Surrogate-model predictions

RuAl (110)/PtSi (011) by surrogate r2SCAN+rVV10 (remark: this method has passed no lab check, and failed one on pairs that react) → W_sep 3.14 J m⁻²
HfSiS (001) [P4/nmm]/TaAs (001) [I41md] junction by surrogate r2SCAN+rVV10 → W_sep 3.19 J m⁻²